Surrogate-model predictions

Compound  Space group  System  Method  Remark  Result
anatase titanium dioxide  I4₁/amd  Fe–Cu defect pair (Feᵢ–Cu_Ti)  ML-predicted HSE06  shallow levels aren't counted  transition level above valence band (+2/+1) 1.35 eV
gallium oxide  C2/m  diffusion of the P_O-V_O complex, β-phase, q=+1  surrogate r2SCAN  -  migration barrier 2.49 eV